Estimated by a model fitted to DFT

Compound  Symmetry  System  Functional  Binding energy for all-neutral constituents [eV]
diamond cubic Si  Fd-3m  complex of bismuth on the silicon site and cobalt on the silicon site  surrogate HSE06  1.09